Machine-learning estimates for known or invented materials (not simulated directly)

| crystal | method | remark | work per unit area to separate the interface into two free surfaces [J/m2] |
|---|---|---|---|
| tetragonal Ga2AsP(100) [zincblende (110)]/zinc-blende MgTe(110) interface | ML-r2SCAN+rVV10 | this method failed a lab check | 0.52 |